Estimates from a network trained on simulations for known or invented materials (not calculations):

Crystal	Method	Remark	Formation energy E_f [eV per atom]
Se-Ge-Ga glass (26 at.% Ge and 11 at.% Ga, balance Se)	ML-r2SCAN+D3	a learned potential made the glass	-0.29